These calculated values have been blurred a little, so none is exact.

Applied to a Ta-for-Zr substitution neighboring a Cl-for-O substitution in monoclinic ZrO2, approximate DFT-HSE06 gives the metastable transition level above valence band (+4/+3) as 0.09 eV.
This section concerns an As monovacancy neighboring a Te-for-As substitution in CuAu-type InGaAs2 (chemically ordered alloy), whose metastable transition level above valence band (+1/0) in approximate DFT-r2SCAN is about 0.43 eV.
This section concerns a F interstitial defect neighboring an As-for-Si substitution in alpha-quartz SiO2, whose metastable transition level above valence band (0/-1) in approximate DFT-HSE06 is about 5.77 eV.
Note that the approximate DFT-HSE06 metastable transition level above valence band (+2/+1) for C on O's site next to interstitial F in monoclinic ZrO2 (P21/c) (remark: C_O–F_i(+2) can rearrange into a lower defect; C_O–F_i can rearrange into a lower defect) is 3.32 eV.
Question: For Si on Sc's site in cubic Sc2O3 (Ia-3), what is the metastable transition level above valence band (+1/0) in approximate DFT-HSE06? Answer: 5.03 eV.
For a system consisting of a S-for-O substitution neighboring an Al-for-Ga substitution in beta-Ga2O3 (C2/m), the approximate DFT-r2SCAN metastable transition level above valence band (+3/+2) is about -0.12 eV.
In the case of a Ti-for-Hf substitution neighboring a Mg-for-Hf substitution in o-HfO2 (Pca21) (remark: the host may rearrange around Mg_Hf–Ti_Hf(0)), the metastable transition level above valence band (0/-1) from approximate DFT-HSE06 is 1.81 eV.
The approximate DFT-r2SCAN metastable transition level above valence band (-1/-2) for an Y-for-Ge substitution neighboring a F-for-O substitution in alpha-quartz GeO2 is 3.5 eV.
Using approximate DFT-r2SCAN, we find that the metastable transition level above valence band (+3/+2) for F on C's site in 4H-SiC (P63mc) is 0.76 eV.
